Machine-learning estimates, not calculations

Crystal & Theory & Remark & Ideal work of separation [J m-2] \\
\hline
orthorhombic Ag3Sn (001)/orthorhombic ZrSi2 (001) junction & estimated r²SCAN+rVV10 & - & 1.7 \\
Pm-3m MgAu(110) on I4/mmm In(101) & estimated r²SCAN+rVV10 & - & 1.39 \\
Pnma Pt3Ge2(101) on R-3m NaErS2(0001) & estimated r²SCAN+rVV10 & this method failed a lab check: work of separation & 0.67 \\
cubic TiIr3 (100)/cubic CoAl (110) junction & estimated r²SCAN+rVV10 & - & 5.22 \\
P63/mmc Hf(10-11) on Pm-3m PaIr3(111) & estimated r²SCAN+rVV10 & - & 4.7 \\
cubic YbIn (110)/cubic Mg2Si (111) junction & estimated r²SCAN+rVV10 & this method failed a lab check: work of separation & 1.26 \\
cubic MgPd (100)/cubic ZnTe (100) junction & estimated r²SCAN+rVV10 & this method failed a lab check: work of separation & 1.47 \\
orthorhombic BiTi8O7 (010)/orthorhombic GaO2H (100) junction & estimated r²SCAN+rVV10 & this method failed a lab check: work of separation & 0.86 \\
tetragonal CoPt (001)/monoclinic Bi2Ti4O11 (201) junction & estimated r²SCAN+rVV10 & this method failed a lab check: work of separation & 1.92 \\
P4/nmm WO3(001) on P63mc GaN(11-20) & estimated r²SCAN+rVV10 & - & 0.8 \\
Au(111) on Sn-ended Zr2SnC(0001) (211 MAX structure) & estimated r²SCAN+rVV10 & this method has passed no lab check, and failed one on pairs that react & 2.22 \\
Pm-3m MgPd(111) on Pm-3m HoTl(111) & estimated r²SCAN+rVV10 & - & 2.62 \\
cubic Pd (110)/rhombohedral KNdS2 (10-11) junction & estimated r²SCAN+rVV10 & this method failed a lab check: work of separation & 1.45 \\
P-6m2 MoP(10-10) on Fd-3m Lu2Ti2O7(100) & estimated r²SCAN+rVV10 & this method failed a lab check: work of separation & 1.1 \\
cubic FeRh (100)/rhombohedral RbLuS2 (10-14) junction & estimated r²SCAN+rVV10 & this method failed a lab check: work of separation & 1.46 \\
rhombohedral YOF (0001)/tetragonal Dy2O2Te (101) junction & estimated r²SCAN+rVV10 & - & 0.63 \\